# Values estimated by a neural network for possibly hypothetical materials

formula  symmetry  system  theory  remark  result
Cr4GeTe3O12 (001) surface  P-1  from the bulk band edges  ML-HSE06  -  valence band maximum below the vacuum level 5.40 eV
amorphous Bi20.1Al18.7Mg6.8O33.2N21.2  -  -  ML-r2SCAN+rVV10  a learned potential made the glass  density 5.97 g/cm³